ML estimates for possibly hypothetical materials (not first-principles results).

With ML-r²SCAN, we obtain for TiInS<sub>2</sub> [C2/m] an interband part of Im ε(ω) at a photon energy of 2 eV of 9.5.
With ML-r²SCAN, we obtain for Sr8LaTl8Zn7 [P63/mmc] an interband part of Im ε(ω) at a photon energy of 2 eV of 19.0.
With ML-r²SCAN, we obtain for HfMg9Ti2Zn4In2C6 [P3m1] an interband part of Im ε(ω) at a photon energy of 2 eV of 16.2.
Calculations on HfPd9Cu2 [P4/mmm] with ML-r²SCAN yield an interband part of Im ε(ω) at a photon energy of 2 eV of 20.2.
With ML-r²SCAN, we obtain for Hf4ZnC3Bi [P21/m] an interband part of Im ε(ω) at a photon energy of 2 eV of 15.3.
With ML-r²SCAN, we obtain for Ir<sub>3</sub>InTl<sub>5</sub>Hf<sub>3</sub> [Immm] an interband part of Im ε(ω) at a photon energy of 2 eV of 24.0.
Calculations on GaIn<sub>2</sub>Ca<sub>3</sub> [P-3m1] with ML-r²SCAN yield an interband part of Im ε(ω) at a photon energy of 2 eV of 10.6.
With ML-r²SCAN, we obtain for SnGaAu<sub>6</sub> [P4mm] an interband part of Im ε(ω) at a photon energy of 2 eV of 15.1.
Calculations on Ga<sub>2</sub>Rh<sub>2</sub>Sc [P4/nmm] with ML-r²SCAN yield an interband part of Im ε(ω) at a photon energy of 2 eV of 19.2.
Calculations on ScTe [Fm-3m] with ML-r²SCAN+rVV10 yield an interband part of Im ε(ω) at a photon energy of 2 eV of 2.80.
With ML-r²SCAN, we obtain for CrMo<sub>3</sub>C<sub>3</sub> [Pmn2<sub>1</sub>] an interband part of Im ε(ω) at a photon energy of 2 eV of 27.8.
Calculations on Sc<sub>2</sub>TiZn<sub>2</sub>P<sub>3</sub>W [P1] with ML-r²SCAN yield an interband part of Im ε(ω) at a photon energy of 2 eV of 18.3.
With ML-r²SCAN, we obtain for PdCr<sub>3</sub>V<sub>4</sub> [Pmmm] an interband part of Im ε(ω) at a photon energy of 2 eV of 25.2.
With ML-r²SCAN, we obtain for SnGaTa<sub>4</sub>LaGe<sub>2</sub>Te [P4/nmm] an interband part of Im ε(ω) at a photon energy of 2 eV of 16.9.
With ML-r²SCAN, we obtain for Au<sub>4</sub>LaSi<sub>2</sub> [Cmmm] an interband part of Im ε(ω) at a photon energy of 2 eV of 15.8.
With ML-r²SCAN, we obtain for TlNbHf<sub>2</sub> [Cmcm] an interband part of Im ε(ω) at a photon energy of 2 eV of 20.5.